A fitted model's guesses for real and hypothetical materials (not calculations):

an ML model of a dielectric-dependent hybrid + spin-orbit coupling run on La0.5Y0.5Al0.25Sc0.75O3–K0.5Ag0.5NbO3 heterointerface, (001) orientation, at the in-plane lattice constant of NdScO3 (remark: this method failed a lab check) finished: ΔEv (La0.5Y0.5Al0.25Sc0.75O3 relative to K0.5Ag0.5NbO3) = -0.46 eV
an ML model of a dielectric-dependent hybrid + spin-orbit coupling run on LaScO3–PbZr0.75Sn0.25O3 heterointerface, (001) orientation, at the in-plane lattice constant of BaTiO3 (remark: this method failed a lab check) finished: ΔEv (LaScO3 relative to PbZr0.75Sn0.25O3) = -0.64 eV
an ML model of a dielectric-dependent hybrid + spin-orbit coupling run on Sr0.5Pb0.5TiO3–Ba0.5Sr0.5TiO3 heterointerface, (001) orientation, at the in-plane lattice constant of AgTa0.25Sb0.75O3 (remark: this method failed a lab check) finished: ΔEv (Sr0.5Pb0.5TiO3 relative to Ba0.5Sr0.5TiO3) = 0.81 eV
an ML model of a dielectric-dependent hybrid + spin-orbit coupling run on AgNbO3–Ba0.5Sr0.5Sn0.25Ti0.75O3 heterointerface, (001) orientation, at the in-plane lattice constant of YInO3 (remark: this method failed a lab check) finished: ΔEv (AgNbO3 relative to Ba0.5Sr0.5Sn0.25Ti0.75O3) = 0.70 eV